These calculated values have been blurred a little, so none is exact.

With the approximate r2SCAN with HSE06 band edges functional, the Schottky barrier height for holes for an Al3Pt/a-ZrO2 stack (remark: a learned potential made the glass; doubtful) works out to 3.8 eV.
Modelling LaSn3/c-BN(001) (remark: this method failed its lab check) with approximate r2SCAN with HSE06 band edges, one finds that the Schottky barrier height for holes is about 1.1 eV.
Property: Schottky barrier height for holes; system: Au2Bi on ZnO(000-1) (remark: this method failed its lab check); approximate r2SCAN with HSE06 band edges value: about 2.41 eV.
Estimated Schottky barrier height for holes for tetragonal Si3Ge(110) [diamond structure (100)] contacted by hexagonal Nb3Te4(10-10) (remark: this method failed a lab check: a barrier's change between two metals on one substrate) (approximate r2SCAN+rVV10 with HSE06 band edges): 0.60 eV.
The approximate r2SCAN with HSE06 band edges functional places the Schottky barrier height for holes for NiSi/Si(110), with segregated Pt (remark: this method failed its lab check) at about 0.20 eV.
For tetragonal NiSi3P4(100) contacted by α-Ta(100) (remark: this method failed a lab check: a barrier's change between two metals on one substrate), the approximate r2SCAN+rVV10 with HSE06 band edges Schottky barrier height for holes is 0.5 eV.
Turning to a Mo3Mn/a-Al2O3 stack (remark: a learned potential made the glass; doubtful), the approximate r2SCAN with HSE06 band edges Schottky barrier height for holes amounts to 4.61 eV.
